These calculated values have been blurred a little, so none is exact

- m-HfO₂, tin incorporated on the hafnium sublattice complexed with tungsten incorporated on the hafnium sublattice (SnHf–WHf): approximate hybrid DFT (HSE06) binding energy ((Sn(Hf)-W(Hf))⁺¹ formed from Sn(Hf)⁰ + W(Hf)⁺¹, positive means attraction) 0.34 eV